formula; symmetry; case; theory; remark; result
Nd4Cd6Ni3Pt2Rh; R-3m, rhombohedral; -; ML-r2SCAN; -; ħω_p 3.3 eV
In0.1875Al0.625Ga0.1875P/GaAs on a (001) InP substrate; -; -; ML-HSE06 + spin-orbit coupling; this method failed a lab check; barrier height for holes going from the first layer to the second layer -0.6 eV
Co3Zn; Pm-3m, cubic; Zn vacancy migration, path: the easiest; ML-r²SCAN on a learned potential's paths; -; migration energy 0.9 eV
KNbO3/Sr0.5Ca0.5Hf0.5Sn0.5O3 on KTaO3(001); -; -; an ML model of a dielectric-dependent hybrid + spin-orbit coupling; this method failed a lab check; barrier height for electrons going from the first layer to the second layer 3.3 eV
melt-quenched amorphous La0.44Hf0.34Zr0.22O1.78; -; -; ML-r²SCAN+rVV10; a learned potential made the glass; modulus of elasticity in tension 108 GPa
K2Zn2Al7P9; C2/c, monoclinic; -; ML-HSE06; -; estimated E_gap 1.9 eV
FeSbNaS4; Imma; -; ML-r2SCAN; -; K0 54 GPa
K2Ta8FeC4N9; Pnma, orthorhombic; (K_Ta + Ta_K) defect complex, charge: 0; ML-r2SCAN; -; E_f (close antisite pair) 5.6 eV
melt-quenched amorphous As0.32Se0.26S0.42; -; -; an ML model of a learned potential; -; density ρ 3.4 g/cm^3
SrSi(PO4)2; C2/m; -; ML-r2SCAN; -; total (electronic + ionic) dielectric constant 9
ZnV2O6 (zinc metavanadate); P-1, triclinic; -; ML-r²SCANh; -; estimated E_gap 3.5 eV
Cs2BaCr2SnS7; P21/c; (10-2) surface; ML-r2SCAN; -; ionisation energy 3.8 eV